# Output of a DFT surrogate for materials that may not exist

ML-r²SCAN with HSE06's shift run on glassy tin zirconium yttrium oxynitride (Zr/(Sn+Zr+Y) = 0.21, Y/(Sn+Zr+Y) = 0.07, N/(N+O) = 0.65) (remark: a learned potential made the glass; this method failed a lab check) finished: predicted Tauc gap = 2.04 eV